Surrogate-model predictions

compound & symmetry & system & functional & remark & +3/+1 charge-state transition energy above the VBM [eV] \\
\hline
polar orthorhombic HfO2 & Pca21 & P on O's site next to Ti on Hf's site & estimated HSE06 & shallow levels aren't counted & 2.64 \\